# Neural-network predictions for materials that may not exist

Formula  Space group  Case  Theory  Remark  Result
Mg2GeS4  I-42m  -  ML-DFT (r2SCAN)  -  bulk modulus 34.7 GPa
amorphous SiO<sub>2</sub>/HfO<sub>2</sub> gate stack with 75% Ge–25% Mo oxide dipole layer  -  -  ML-DFT (r2SCAN)  a learned potential made the glass; this method failed a lab check; the HfO2 is largely crystalline  threshold shift -0.145 V
Hf5Zn6Ga4Si5  Imma  -  ML-DFT (r2SCAN)  -  shear modulus 69 GPa
PdAu<sub>2</sub>La  Pnma  -  ML-DFT (r2SCAN)  -  bulk modulus 104 GPa
NaAu(CN<sub>3</sub>S<sub>2</sub>)<sub>2</sub>·3H<sub>2</sub>O  P-1  -  ML-r²SCAN+rVV10  -  hole mass 5.3 m_e
(111)-oriented Ag<sub>3</sub>Ga<sub>16</sub>Zn<sub>4</sub>Ti surface  Amm2  -  ML-DFT (r2SCAN)  -  surface energy 0.71 J/m2
hexagonal AcCl<sub>3</sub>(10-10)/cubic InP(110) interface  -  -  ML-r²SCAN+rVV10  this method failed a lab check  work of separation 0.36 J/m²
AgTl2MoF6  P1  -  ML-hybrid DFT (HSE06)  -  predicted band gap 2.71 eV
C<sub>12</sub>H<sub>16</sub>N<sub>2</sub>O<sub>2</sub>S  P-1  -  ML-hybrid DFT (HSE06)  -  predicted band gap 4.14 eV
crystalline HfAlC2 on amorphous Al2O3  -  -  ML-DFT (r2SCAN)  a learned potential made the glass; this method failed a lab check  effective work function 3.64 eV
Cr<sub>8</sub>W  R-3m  -  ML-hybrid DFT (HSE06)  -  predicted band gap 0.00 eV
(110)-oriented Ga<sub>4</sub>AgMg<sub>2</sub> surface  I4/mmm  -  ML-DFT (r2SCAN)  -  surface energy 0.73 J/m2
Ba2MnZrS5  Cmc21  -  ML-r²SCAN+rVV10  without LO-TO splitting  top optical phonon 367 cm-1
Pt<sub>2</sub>NiMg<sub>3</sub>O<sub>6</sub>  I4<sub>1</sub>22  -  ML-DFT (r2SCAN)  -  bulk modulus 172 GPa
Sr<sub>2</sub>GeO<sub>4</sub>  Pna2<sub>1</sub>  hydrogen at an interstitial site  an ML model of the study of a defect (r²SCAN, against HSE06's band edges)  further charges may be stable  defect's formation energy in mid-gap, under the growth that favours it 0.55 eV
Hf<sub>0.8</sub>Ca<sub>0.2</sub>O<sub>1.8</sub>/4H-SiC interface  -  -  ML-r²SCAN with hybrid band edges  a learned potential made the glass; this method failed a lab check  electron barrier 0.78 eV